Estimated by a model fitted to DFT

orthorhombic Y3Ge5(010)/cubic K2PdCl6(111) stack by ML-r²SCAN+rVV10 (remark: this method failed a lab check: work of separation) -> work of separation 1.62 J/m^2
orthorhombic Ba3GeO(010)/orthorhombic BaI2(100) stack by ML-r²SCAN+rVV10 -> work of separation 0.55 J/m^2
tetragonal MoO2(100)/cubic Mo3Si(110) stack by ML-r²SCAN+rVV10 -> work of separation 3.01 J/m^2
tetragonal Ta3B2(110)/cubic NdPt2(110) stack by ML-r²SCAN+rVV10 -> work of separation 4.41 J/m^2
B-terminated CuAl2-type Ta2B(001) covered by Y(0001) by ML-r²SCAN+rVV10 (remark: this method has passed no lab check, and failed one on pairs that react) -> work of separation 3.49 J/m^2
Fm-3m Co2MnAl(100) on I-4 ZnIn2Se4(100) by ML-r²SCAN+rVV10 (remark: this method failed a lab check: work of separation) -> work of separation 1.89 J/m^2
monoclinic CoGe(100)/orthorhombic K2PtS2(011) stack by ML-r²SCAN+rVV10 (remark: this method failed a lab check: work of separation) -> work of separation 0.57 J/m^2
cubic Fe3Al(110)/hexagonal Mg(0001) stack by ML-r²SCAN+rVV10 -> work of separation 2.13 J/m^2
Pm-3m LaPb3(111) on P-3m1 La2O3(0001) by ML-r²SCAN+rVV10 (remark: this method failed a lab check: work of separation) -> work of separation 0.91 J/m^2
tetragonal MoSi2(110)/cubic YMg(110) stack by ML-r²SCAN+rVV10 -> work of separation 2.78 J/m^2
tetragonal Hf2Si(001)/rhombohedral RbIO3(11-20) stack by ML-r²SCAN+rVV10 (remark: this method failed a lab check: work of separation) -> work of separation 6.12 J/m^2
cubic InSb(110)/tetragonal Li2CN2(101) stack by ML-r²SCAN+rVV10 -> work of separation 0.34 J/m^2
R-3 Pd20Te7(01-12) on Fm-3m Ir(100) by ML-r²SCAN+rVV10 -> work of separation 3.51 J/m^2
cubic Nb(111)/TaN(10-11) [P-6m2] stack by ML-r²SCAN+rVV10 -> work of separation 4.57 J/m^2
cubic Li(100)/rhombohedral Ba3V2O8(0001) stack by ML-r²SCAN+rVV10 (remark: this method failed a lab check: work of separation) -> work of separation 0.9 J/m^2
hexagonal Hf(10-11)/orthorhombic SrCaSi(001) stack by ML-r²SCAN+rVV10 (remark: this method failed a lab check: work of separation) -> work of separation 1.84 J/m^2